compound, symmetry, functional, maximum plasma energy ħω_p [eV]
monoclinic CuPd3La3, C2/m, ML-DFT-r2SCAN, 3.14
Tm2Sc3S6, C2/m, ML-DFT-r2SCAN, 4.57
hexagonal TiPtDy, P-62m, ML-DFT-r2SCAN, 2.96
LuGe2, P6/mmm, ML-DFT-r2SCAN, 7.22
orthorhombic AgTe2, Pnnm, ML-DFT-r2SCAN, 4.95
tetragonal Sn2ZnPdBa, I-4m2, ML-DFT-r2SCAN, 5.07
monoclinic Au2ZnIrSr8, P2/m, ML-DFT-r2SCAN, 2.40
monoclinic IrLa4AsTe2, P2/m, ML-r2SCAN+rVV10, 2.46
tetragonal NbTmGe2Sb2, P4mm, ML-DFT-r2SCAN, 4.38
rhombohedral Ga2Al9Nb12Sb, R-3m, ML-DFT-r2SCAN, 2.66
NiRh5, C222, ML-DFT-r2SCAN, 5.86
Hf12Ga3NCl2O2, Amm2, ML-DFT-r2SCAN, 2.86
trigonal Nb3Sb2S4, P3m1, ML-r2SCAN+rVV10, 3.33
monoclinic Sr3Si2Ga4, C2/m, ML-DFT-r2SCAN, 3.35
orthorhombic ZnRu2Ba2, Immm, ML-DFT-r2SCAN, 5.22
tetragonal Rh4Nb3, I4/mmm, ML-DFT-r2SCAN, 4.72
rhombohedral Ba2Pd3Se2, R-3m, ML-DFT-r2SCAN, 1.92
tetragonal Sr8Nd4GeBi7SbP, P4/nmm, ML-r2SCAN+rVV10, 2.64
monoclinic GaPt5, C2/m, ML-DFT-r2SCAN, 5.37
Ti2MnFeRuCu, P4mm, ML-DFT-r2SCAN, 3.23
orthorhombic ordered Nb0.5Ta0.5W2, Cmmm, ML-DFT-r2SCAN, 6.84
monoclinic Zn2Mg3As4, C2/m, ML-DFT-r2SCAN, 2.73
monoclinic In2Ir, P21/c, ML-r2SCAN+rVV10, 3.70
triclinic NbHf8HoC4, P1, ML-DFT-r2SCAN, 2.51